Machine-learning estimates, not calculations

ML-HSE predicts that La on Mg's site next to interstitial Na in MgO (Fm-3m) (remark: shallow levels aren't counted) has a (0/+2) defect level above the top of the valence band of 6.3 eV.
surrogate HSE predicts that Zr_W–Mo_W in 2H-tungsten disulfide (remark: shallow levels aren't counted) has a (-1/0) defect level above the top of the valence band of 0.16 eV.
estimated HSE gives W_Ga–Sr_In in monoclinic IGZO (InGaZnO4) (P2/m, No. 10) (atomically ordered alloy) a binding energy E_b (isolated defects minus complex) for (Sr_In-W_Ga)^{+1} from Sr_In^{-1} + W_Ga^{+2} of 0.66 eV.
ML-estimated HSE predicts that Fe on Ti's site next to interstitial O in tetragonal SrTiO3 (I4/mcm) (remark: shallow levels aren't counted) has a (-1/0) defect level above the top of the valence band of 0.96 eV.
ML-predicted HSE predicts that Ni_i–Ag_Zn in zinc oxide (ZnO) has a binding energy E_b (isolated defects minus complex) for E_F at the VBM of 0.26 eV.
ML-HSE gives S_N–Ge_B in c-boron nitride (remark: shallow levels aren't counted) a (0/+2) defect level above the top of the valence band of 3.98 eV.
estimated HSE gives Sc_Al–Na_Al in aluminum nitride (AlN) (remark: shallow levels aren't counted) a (-1/0) defect level above the top of the valence band of 1.25 eV.
ML-HSE predicts that Co_i–Va_In in cubic indium(III) oxide has a binding energy E_b (isolated defects minus complex) for neutral defects of 4.15 eV.
ML-HSE gives C_i–Pd_C in 4H-silicon carbide (P63mc, No. 186) a binding energy E_b (isolated defects minus complex) for (Pd_C-C_i)^{-1} from Pd_C^{-1} + C_i^{0} of 2.23 eV.
ML-HSE predicts that Sb on C's site next to Sn on C's site in C (Fd-3m) has a binding energy E_b (isolated defects minus complex) for (Sb_C-Sn_C)^{+1} from Sb_C^{+1} + Sn_C^{0} of -3.4 eV.
estimated HSE gives C on In's site next to O on P's site in zinc-blende InP (F-43m) a binding energy E_b (isolated defects minus complex) for (C_In-O_P)^{0} from C_In^{+1} + O_P^{0} + e⁻ of 1.63 eV.
ML-HSE gives Va_As–Fe_Ga in gallium arsenide (GaAs) a binding energy E_b (isolated defects minus complex) for (Fe_Ga-Va_As)^{0} from Fe_Ga^{-1} + Va_As^{+1} of 0.93 eV.
surrogate HSE predicts that Cr_i–F_N in gallium nitride (GaN) has a binding energy E_b (isolated defects minus complex) for (F_N-Cr_i)^{+2} from F_N^{+2} + Cr_i^{0} of 0.64 eV.
ML-estimated HSE predicts that Nb_Hf–As_Hf in monoclinic hafnia (remark: shallow levels aren't counted) has a (-4/-3) defect level above the top of the valence band of 5.09 eV.
ML-estimated HSE gives Ge on Sn's site next to a vacancy of Sn in rutile SnO2 (P42/mnm) a binding energy E_b (isolated defects minus complex) for E_F at the VBM of 1.17 eV.
ML-predicted r²SCAN gives C migration by the vacancy mechanism in ZnSe (F-43m) (zinc-blende, on Se's site, paired with a vacancy of Se, charge 0) a migration barrier of 2 eV.
ML-predicted HSE predicts that S on O's site next to interstitial Na in monoclinic ZrO2 (P21/c) has a binding energy E_b (isolated defects minus complex) for (S_O-Na_i)^{0} from S_O^{0} + Na_i^{0} of 0.3 eV.
ML-estimated r²SCAN predicts that vanadium migration by the interstitial mechanism in GaP (F-43m) (zinc-blende, charge +2) has a migration barrier of 1.46 eV.
ML-estimated HSE predicts that Mg_W–Cl_Se in 2H-tungsten diselenide (P63/mmc, No. 194) (remark: shallow levels aren't counted) has a (0/+1) defect level above the top of the valence band of 0.07 eV.
ML-estimated HSE gives Ag on Si's site next to interstitial Fe in diamond cubic Si (Fd-3m) (remark: shallow levels aren't counted) a (-1/0) defect level above the top of the valence band of 0.71 eV.
ML-HSE predicts that Co_i–Ca_Ga in beta-gallium(III) oxide has a binding energy E_b (isolated defects minus complex) for (Ca_Ga-Co_i)^{0} from Ca_Ga^{-1} + Co_i^{+1} of 0.59 eV.
estimated HSE predicts that C on La's site next to In on La's site in hexagonal La2O3 (P-3m1) (remark: shallow levels aren't counted) has a (+2/+3) defect level above the top of the valence band of 0.55 eV.
estimated HSE predicts that Ta_Al–La_Al in sapphire (aluminum oxide) has a binding energy E_b (isolated defects minus complex) for (La_Al-Ta_Al)^{0} from La_Al^{0} + Ta_Al^{0} of 0.47 eV.
estimated HSE predicts that interstitial Cu next to interstitial Li in α-quartz SiO2 (P3221) has a binding energy E_b (isolated defects minus complex) for (Cu_i-Li_i)^{+2} from Cu_i^{+1} + Li_i^{+1} of -0.99 eV.